Surrogate-model predictions

I4/mcm Fe2B(001) on Pm-3n V3Sb(100) | ML-estimated r2SCAN+rVV10 | work of separation: 4.95 J/m2